Properties predicted by machine learning for known or invented materials

Sb3Tl on amorphous ZrO2; ML-r2SCAN (remark: a learned potential made the glass; this method failed a lab check); effective work function: 4.34 eV